Estimates for ideal, clean interfaces

estimated r2SCAN+rVV10 run on Pd3Te2(010) (Cmcm) with a TiRu(110) (Pm-3m) overlayer finished: separation work = 3.09 J/m^2
estimated r2SCAN+rVV10 run on Fe4N(100) (Pm-3m) with a NiGe(001) (Pnma) overlayer finished: separation work = 3.39 J/m^2
estimated r2SCAN+rVV10 run on ScPtSb(110) (F-43m) with a Ni(100) (Fm-3m) overlayer (remark: this method failed a lab check: work of separation) finished: separation work = 3.03 J/m^2
estimated r2SCAN+rVV10 run on TaN(10-10) (P-6m2) with a ZrSi(010) (Cmcm) overlayer finished: separation work = 1.72 J/m^2